Calculated results with some random noise added

| compound | space group | system | method | remark | result |
|---|---|---|---|---|---|
| m-ZrO2 | - | Sc_Zr-Ca_Zr | approximate HSE | the host may rearrange around Ca_Zr–Sc_Zr(-1) | (3-/1-) thermodynamic transition level above the valence band edge 1.6 eV |
| alpha-Al2O3 | - | H_i-C_O | approximate HSE | - | (1+/3+) thermodynamic transition level above the valence band edge 2.45 eV |
| beta-Ga2O3 | - | N_O-Li_Ga | approximate HSE | - | (3-/2-) thermodynamic transition level above the valence band edge 3.98 eV |
| 4H-SiC | P63mc | F on C's site next to interstitial O | approximate HSE | at or just beyond a band edge in HSE06 | (1-/0) thermodynamic transition level above the valence band edge 3.23 eV |
| GaN | - | Mn_Ga-As_N | approximate HSE | - | (1-/0) thermodynamic transition level above the valence band edge 2.32 eV |
| HfO2 | Pca21 | F on O's site next to Sr on Hf's site | approximate HSE | - | (3-/1-) thermodynamic transition level above the valence band edge 5.65 eV |
| AlN | - | Si_Al-Li_Al | approximate HSE | - | (1-/0) thermodynamic transition level above the valence band edge 0.94 eV |
| zinc-blende GaP | F-43m | N on P's site next to Si on Ga's site | approximate HSE | - | (0/1+) thermodynamic transition level above the valence band edge 2.01 eV |
| rhombohedral LaAlO3 | R-3c, No. 167 | V_Al-F_O | approximate HSE | the host may rearrange around F_O–v_Al(+1) | (2-/1+) thermodynamic transition level above the valence band edge 1.3 eV |
| ordered Hf0.5Zr0.5O2 | Pc, No. 7 | N_O-C_O, alloy with ordered site occupancy | approximate HSE | C_O–N_O(+5) may not be converged; a level of C_O–N_O may be missing | (3+/5+) thermodynamic transition level above the valence band edge 2.54 eV |
| Si | - | V_Si-Zn_Si | approximate HSE | - | (2-/1-) thermodynamic transition level above the valence band edge 1.1 eV |
| 2H-MoS2 | - | V_Mo-Nb_Mo | approximate HSE | - | (1-/0) thermodynamic transition level above the valence band edge 0.54 eV |
| rutile SnO2 | P42/mnm | Al on Sn's site next to Ga on Sn's site | approximate HSE | - | (2-/1-) thermodynamic transition level above the valence band edge 1.09 eV |
| InGaZnO4 | P2/m, No. 10 | Sn_In-F_O, alloy with ordered site occupancy | approximate HSE | at or just beyond a band edge in HSE06 | (0/2+) thermodynamic transition level above the valence band edge 3.37 eV |
| hexagonal BN | - | H_i-C_N | approximate HSE | C_N–H_i(-2) is lower with its parts further apart | (2-/0) thermodynamic transition level above the valence band edge 4.96 eV |
| quartz (SiO2) | P3_221, No. 154 | N_O-As_Si | approximate HSE | the host may rearrange around As_Si–N_O(-2) | (2-/0) thermodynamic transition level above the valence band edge 5.91 eV |